# Neural-network predictions for known or invented materials (not calculations)

## BiNiO4 (I41md, no. 109)
ML-r²SCAN results
E-modulus: 158 GPa

## Sr7Y2Te2Mo6O16 (Cmcm, no. 63)
ML-r²SCAN results
E-modulus: 135 GPa

## Ga5PdRu4 (P4/mmm, no. 123)
ML-r²SCAN results
E-modulus: 234 GPa

## Zr16AlBi15O56 (R-3m, no. 166)
ML-r²SCAN results
E-modulus: 170 GPa

## C15H15NO4 (P-1)
ML-r²SCAN results
E-modulus: 14.9 GPa

## Zr5CuO10 (P1, no. 1)
ML-r²SCAN results
E-modulus: 172 GPa

## V3Mg2PO12 (Cmce, no. 64)
ML-r2SCAN+rVV10 results
E-modulus: 137 GPa

## Te4O9 (R-3)
ML-r²SCAN results
E-modulus: 74 GPa

## AuNb5 (Cmmm, no. 65)
ML-GGA-PBEsol results
E-modulus: 156 GPa

## Sr2CdWO6 (P21/c)
ML-r2SCAN+rVV10 results
E-modulus: 156 GPa

## Nb3W(PO4)6 (R3)
ML-r²SCAN results
E-modulus: 93 GPa

## Mg8Se11MoO32 (C2, no. 5)
ML-r²SCAN results
E-modulus: 74 GPa

## Ta8AlAgSiS8 (P4, no. 75)
ML-r2SCAN+rVV10 results
E-modulus: 120 GPa

## Sr2CaReO6 (P21/c)
ML-r²SCAN results
E-modulus: 150 GPa

## Ac3O6Ga (Cmc21, no. 36)
ML-r²SCAN results
E-modulus: 112 GPa

## Ta6TiPd (Pm-3)
ML-r²SCAN results
E-modulus: 214 GPa

## K3BAs2 (C2/c)
ML-r2SCAN+rVV10 results
E-modulus: 23.3 GPa

## VUP2 (Pnma, no. 62)
ML-r²SCAN results
E-modulus: 190 GPa

## Sc2CO5 (P-1, no. 2)
ML-r²SCAN results
E-modulus: 167 GPa

## SnTe9Pd15 (C2221, no. 20)
ML-r2SCAN+rVV10 results
E-modulus: 77 GPa

## Ca3Hg2 (P42/mnm)
ML-r²SCAN results
E-modulus: 34.0 GPa

## Ir2Bi4Cu11Al4Cs (R-3m, no. 166)
ML-r2SCAN+rVV10 results
E-modulus: 61 GPa

## TiCu3P2 (P4/mmm)
ML-r2SCAN+rVV10 results
E-modulus: 152 GPa

## Pd3AgNi3Zn2 (R3m, no. 160)
ML-r²SCAN results
E-modulus: 147 GPa